Values estimated by a neural network for real and hypothetical materials

Formula & Symmetry & Case & Functional & Remark & Result \\
\hline
Ag$_2$GaBO$_4$ & P2$_1$/c, monoclinic & - & ML-DFT-r2SCAN & - & directionally averaged lattice thermal conductivity κ$_l$ at room temperature for a monoisotopic composition (Peierls–Boltzmann equation, r2SCAN) 1.44 W/m·K \\
In0.0625Ga0.9375Sb/In0.3125Al0.6875As0.4375P0.5625 on In0.4375Ga0.5625As(001) & - & - & ML-HSE06 with spin–orbit coupling & this method failed a lab check & valence band offset (In$_{0.0625}$Ga$_{0.9375}$Sb relative to In$_{0.3125}$Al$_{0.6875}$As$_{0.4375}$P$_{0.5625}$) 1.41 eV \\
Hf5BN4 & I4/m & - & ML-DFT-r2SCAN & - & B$_0$ 259 GPa \\
TiAl (101)/ruthenium diboride-type OsB$_2$ (210) & - & - & ML-r2SCAN+rVV10 & this method failed a lab check & ideal work of separation (W$_{sep}$) 3.96 J m-2 \\
K2Rb3La5Pb5Br30 & P-31c & - & ML-DFT-HSE06 & - & predicted bandgap energy 4.38 eV \\
Y2CO & P63/mmc & - & ML-DFT-r2SCAN & - & B$_0$ 139 GPa \\
Sc5ZrPd4 & P4/mmm & - & ML-DFT-r2SCAN & - & B$_0$ 105 GPa \\
Sr$_2$AgTe & P4mm, tetragonal & - & ML-DFT-r2SCAN & - & ρ(300 K) 49 μΩ·cm \\
antiperovskite K$_3$OI (100)/cubic Ag$_3$PO$_4$ (100) heterostructure & - & - & ML-r2SCAN+rVV10 with HSE06 band edges & - & valence band offset (K$_3$OI relative to Ag$_3$PO$_4$) 0.61 eV \\
HfPtGe$_2$ & Cmcm, orthorhombic & (010) surface plane & ML-DFT-r2SCAN & - & WF 4.65 eV \\
Zn$_3$DyAlO$_6$ & R3m, rhombohedral & at a temperature of 300 K & ML-DFT-r2SCAN & - & κ$_{lat}$ without phonon-isotope scattering 16.6 W/m·K \\
Y$_5$HfInBP$_2$Se$_3$ & I4mm, tetragonal & - & ML-r2SCAN+rVV10 & - & formation enthalpy -1.58 eV per atom \\
Bi4IrBr2 & C2/m & - & ML-DFT-HSE06 & - & predicted bandgap energy 0.32 eV \\
BeZnGe$_2$N$_4$ & I$\bar{4}$, tetragonal & - & ML-r2SCANh & - & electronic part of the relative permittivity (ε$_{el}$) 5.11 \\
K2OsO4 & P2/m & (001) surface & ML-r2SCAN+rVV10 & - & E$_{vac}$ − E$_{VBM}$ 2.80 eV \\
Co$_2$Mg$_3$Sb$_4$ & C2/c, monoclinic & - & ML-r2SCAN+rVV10 & - & formation enthalpy -0.16 eV per atom \\